ML-r²SCAN gives AgGa5Se4S4 (P-42m, no. 111) an E_g (r2SCAN, no SOC) of 1.05 eV.

ML-r²SCAN gives the cesium lanthanum mercury telluride CsLaHgTe3 (Cmcm, no. 63) an E_g (r2SCAN, no SOC) of 1.48 eV.

ML-r²SCAN gives C8H18BBr2TiO2 (P-1, no. 2) an E_g (r2SCAN, no SOC) of 1.87 eV.

ML-r²SCAN gives NiCd3(SnO3)4 (R-3, no. 148) an E_g (r2SCAN, no SOC) of 1.32 eV.

ML-r²SCAN gives Fe2SiBi2O8 (P1, no. 1) an E_g (r2SCAN, no SOC) of 2.26 eV.

ML-r²SCAN predicts that K3Rb3SeSF14 (Pmc21, no. 26) has an E_g (r2SCAN, no SOC) of 3.67 eV.

ML-r²SCAN predicts that Al4HfO8 (C2/m) has an E_g (r2SCAN, no SOC) of 5.00 eV.

ML-r²SCAN gives MgSi2Se5 (I-42d, no. 122) an E_g (r2SCAN, no SOC) of 2.58 eV.